Properties predicted by machine learning for materials that may not exist (not simulated directly).

Ho4Er4Sn2AsSe4Cl (space group P4mm) by ML-r2SCAN+rVV10 => Drude plasma frequency 3.65 eV
Li2La (space group P6_3/mmc) by ML-r2SCAN => Drude plasma frequency 2.68 eV
Zr3C (space group R-3m) by ML-r2SCAN => Drude plasma frequency 3.52 eV
Ba2PdCu3Zn4 (space group P-4m2) by ML-r2SCAN => Drude plasma frequency 4.37 eV
PrMoN2 (space group Pnma) by ML-r2SCAN => Drude plasma frequency 2.02 eV
ZnCu2Ag9Pd (space group P-3m1) by ML-r2SCAN => Drude plasma frequency 7.48 eV
Ni6Te8IrRh (space group P2/c) by ML-r2SCAN => Drude plasma frequency 3.03 eV
CaPt3 (space group Cmcm) by ML-r2SCAN => Drude plasma frequency 3.88 eV
Cs9Na8Au5Br2 (space group P422) by ML-r2SCAN => Drude plasma frequency 1.66 eV
CaAu3InAl (space group C2/c) by ML-r2SCAN => Drude plasma frequency 4.38 eV
TiMo3B4 (space group Amm2) by ML-r2SCAN => Drude plasma frequency 4.92 eV
Ni2Y3Cu2 (space group P63/mmc) by ML-r2SCAN => Drude plasma frequency 3.22 eV
CaRh2Ge2 (space group P4/nmm) by ML-r2SCAN => Drude plasma frequency 4.05 eV
Y8Re (space group P-62m) by ML-r2SCAN => Drude plasma frequency 1.66 eV
VTi2C2 (space group Cmcm) by ML-r2SCAN => Drude plasma frequency 3.29 eV
Ho2OsAl3 (space group P63/mmc) by ML-r2SCAN => Drude plasma frequency 2.71 eV
Pt8In2Ga3 (space group P2/m) by ML-r2SCAN => Drude plasma frequency 4.19 eV
AlMo3N5 (space group C2/m) by ML-r2SCAN, from the Fermi surface => mean free-carrier plasma frequency ωpl 2.16 eV
ScCoIr3Rh3 (space group P-4m2) by ML-r2SCAN, from the Fermi surface => mean free-carrier plasma frequency ωpl 4.34 eV
Sr18Bi7C4 (space group Fm-3m) by ML-r2SCAN+rVV10 => Drude plasma frequency 1.25 eV
Ba3Pd2Ag4 (space group C2/m) by ML-r2SCAN => Drude plasma frequency 3.52 eV
LaAl2V3Ru2Pt6 (space group Imm2) by ML-r2SCAN => Drude plasma frequency 2.33 eV
La5Ga2Bi2 (space group Cmce) by ML-r2SCAN+rVV10 => Drude plasma frequency 1.23 eV
LiRhGa2 (space group Fm-3m) by ML-r2SCAN => Drude plasma frequency 7.65 eV
Zr5Sr4In4 (space group I4/m) by ML-r2SCAN => Drude plasma frequency 1.67 eV
La7Mg3Sn2Ir7 (space group P2_1/m) by ML-r2SCAN => Drude plasma frequency 2.02 eV
Sr8ErSiSnRh3 (space group I4/mcm) by ML-r2SCAN => Drude plasma frequency 1.81 eV
InGa3Cu4BiPd11 (space group Imm2) by ML-r2SCAN => Drude plasma frequency 4.47 eV
Au3GaGe2 (space group Cmcm) by ML-r2SCAN => Drude plasma frequency 5.74 eV
Ti4AlN2 (space group Cmcm) by ML-r2SCAN => Drude plasma frequency 3.13 eV
Ni2ZnFe (space group P4/mmm) by ML-r2SCAN => Drude plasma frequency 5.97 eV
Sr5In3 (space group P6_3/mcm) by ML-r2SCAN => Drude plasma frequency 1.84 eV